According to ML-DFT-r2SCAN, a neutral Ru-site vacancy in Ru2SrSi2 (I4/mmm) (ruthenium-rich environment) has a defect formation energy of 2.36 eV.
At the ML-DFT-r2SCAN level, a neutral Mo-site vacancy in MoV2Ba2O10 (P2_1) (molybdenum-rich environment) shows a defect formation energy of 11.77 eV.
According to ML-DFT-r2SCAN, a neutral P-site vacancy in Cr4SiP3 (P6_3/mmc) (phosphorus-rich environment) has a defect formation energy of 2.50 eV.
At the ML-DFT-r2SCAN level, a neutral Al vacancy in Sr3Al2O6 (I4/mmm) (Al-rich) shows a defect formation energy of 10.62 eV.
According to ML-DFT-r2SCAN, a neutral vanadium-site vacancy in ZnCo2V (Fm-3m) (vanadium-rich environment) has a defect formation energy of 2.75 eV.
At the ML-DFT-r2SCAN level, a neutral Sc-site vacancy in Sc4MgO7 (C2/c) (scandium-rich environment) shows a defect formation energy of 13.05 eV.
According to ML-DFT-r2SCAN, a neutral Nd-site vacancy in Os3Nd2SrSi9 (Cmmm) (neodymium-rich environment) has a defect formation energy of 4.95 eV.
According to ML-DFT-r2SCAN, a neutral Hf-site vacancy in HfO2 (Pa-3) (hafnium-rich environment) has a defect formation energy of 15.93 eV.
At the ML-DFT-r2SCAN level, a neutral Sn vacancy in CaHgSn (P63mc) (Sn-rich) shows a defect formation energy of 1.39 eV.
According to ML-DFT-r2SCAN, a neutral Pt-site vacancy in Ir5PtMg2B2 (P4/mbm) (platinum-rich environment) has a defect formation energy of 1.74 eV.
At the ML-DFT-r2SCAN level, a neutral Se vacancy in Li2MgGeSe4 (Pmn21) (Se-rich) shows a defect formation energy of 2.22 eV.
According to ML-DFT-r2SCAN, a neutral Sb-site vacancy in SbMg2Tl (Fm-3m) (antimony-rich environment) has a defect formation energy of 1.68 eV.
At the ML-DFT-r2SCAN level, a neutral Sn-site vacancy in SnSr7S5 (Cmcm) (tin-rich environment) shows a defect formation energy of 2.36 eV.
According to ML-DFT-r2SCAN, a neutral Co-site vacancy in Al7Zn3Co5Ge (R3m) (cobalt-rich environment) has a defect formation energy of 0.31 eV.
At the ML-DFT-r2SCAN level, a neutral O-site vacancy in MoLaAsO (P4/nmm) (oxygen-rich environment) shows a defect formation energy of 6.10 eV.
At the ML-r2SCAN+U level, a neutral Nb vacancy in CsNbO3 (P-43m) (Nb-rich) shows a defect formation energy of 13.56 eV.
According to ML-DFT-r2SCAN, a neutral Gd-site vacancy in Gd2O2Se (P-3m1) (gadolinium-rich environment) has a defect formation energy of 10.89 eV.
At the ML-r2SCAN+rVV10 level, a neutral Ca vacancy in CaAs (P-62m) (Ca-rich) shows a defect formation energy of 4.26 eV.
At the ML-DFT-r2SCAN level, a neutral Mg-site vacancy in Al2MgS4 (Cmcm) (magnesium-rich environment) shows a defect formation energy of 5.39 eV.
At the ML-DFT-r2SCAN level, a neutral Cs vacancy in Cs3InAgSb2 (I4/mmm) (Cs-rich) shows a defect formation energy of 1.81 eV.
At the ML-DFT-r2SCAN level, a neutral O-site vacancy in Ac2HgAgO6 (C2/m) (oxygen-rich environment) shows a defect formation energy of 0.92 eV.
At the ML-DFT-r2SCAN level, a neutral B-site vacancy in Pt5B2 (C2/c) (boron-rich environment) shows a defect formation energy of 0.53 eV.
At the ML-r2SCAN+rVV10 level, a neutral Te-site vacancy in LuIn2Te (P4/mmm) (tellurium-rich environment) shows a defect formation energy of 2.11 eV.
According to ML-DFT-r2SCAN, a neutral Ca-site vacancy in V2Nb2Ca5O15 (Pmn2_1) (calcium-rich environment) has a defect formation energy of 9.51 eV.